# Predictions of a model fitted to DFT for known or invented materials

1. Hf5As4 (310) [I4/m]: ML-RPBE RPBE adsorption energy of H -0.41 eV
2. hafnium diarsenide (100) [Pnnm]: ML-r²SCAN hydrogen adsorption energy calculated with the r²SCAN functional -0.20 eV
3. Mg2Pt5B (001) [I4mm]: an ML model of the study of adsorption in HSE06+D4 (starting from r²SCAN+rVV10's structures) adsorption energy E_ads of CO calculated using HSE06 with the D4 dispersion correction -1.90 eV
4. barium nickelate (0001) [P6_3/mmc]: an ML model of the study of adsorption in HSE06+D4 (starting from r²SCAN+rVV10's structures) adsorption energy E_ads of CO calculated using HSE06 with the D4 dispersion correction -0.75 eV
5. HfB4C5 (010) [Immm]: an ML model of the study of adsorption in HSE06+D4 (starting from r²SCAN's structures) ΔE_ads of Cl (HSE06-D4) -1.23 eV
6. Ba2CuGa3Ge4 (101) [P-4m2]: an ML model of the study of adsorption in HSE06 (starting from r²SCAN's structures) ΔE_H* (HSE06) -0.27 eV
7. W3ReC4 [Fmm2], (113) surface: ML-RPBE RPBE adsorption energy of H -0.81 eV
8. SiB12C2 (311) [Cm]: an ML model of the study of adsorption in HSE06 (starting from r²SCAN's structures) ΔE_H* (HSE06) -1.29 eV
9. LuIn2 (131) [Cmmm]: an ML model of the study of adsorption in HSE06+D4 (starting from r²SCAN's structures) ΔE_ads of H (HSE06-D4) -0.67 eV
10. NbTa2Zn2 (201) [P4/mbm]: an ML model of the study of adsorption in HSE06 (starting from r²SCAN's structures) ΔE_N* (HSE06) -2.59 eV
11. Mg2FeB5 (11-23) [R-3m]: ML-RPBE RPBE adsorption energy of Cl -1.68 eV
12. La4TeS5 [I4/m], (110) surface: ML-RPBE RPBE adsorption energy of N 1.20 eV
13. AgPdGa2B4 (11-20) [P-6m2]: an ML model of the study of adsorption in HSE06+D4 (starting from r²SCAN's structures) adsorption energy E_ads of CO calculated using HSE06 with the D4 dispersion correction -1.29 eV
14. CaYB [Cmcm], (130) surface: ML-BEEF-vdW, on RPBE's structures ΔE_ads of N* (DFT, BEEF-vdW) -2.22 eV
15. Y5Sn3As (10-10) [P6_3/mcm]: ML-RPBE RPBE adsorption energy of H -0.66 eV
16. Y4FeCo (110) [I422]: an ML model of the study of adsorption in HSE06 (starting from r²SCAN's structures) ΔE_H* (HSE06) -0.99 eV
17. CsLa5Ge2Te4 (230) [P2_1/m]: ML-r²SCAN hydrogen adsorption energy calculated with the r²SCAN functional -0.32 eV
18. Ti2Co2Ga (112) [Immm]: ML-RPBE RPBE Ead(NH) -0.89 eV
19. CePtTi2 (105) [Immm]: an ML model of the study of adsorption in HSE06 (starting from r²SCAN's structures) ΔE_O* (HSE06) -3.34 eV
20. Ba2FeSi6Ni3Ir2 (001) [I4/mmm]: ML-RPBE RPBE adsorption energy of Cl -2.21 eV
21. MgNi3Al2 (103) [P4/mmm]: ML-RPBE RPBE adsorption energy of H -0.47 eV
22. phosphorus mononitride (10-11) [P-62m]: ML-RPBE RPBE adsorption energy of H -0.21 eV
23. Sr3Gd4O9 [R32], (0001) surface: an ML model of the study of adsorption in HSE06 (starting from r²SCAN's structures) ΔE_F* (HSE06) -0.75 eV
24. AgLaO2 [Ibam], (010) surface: ML-r²SCAN hydrogen adsorption energy calculated with the r²SCAN functional -0.08 eV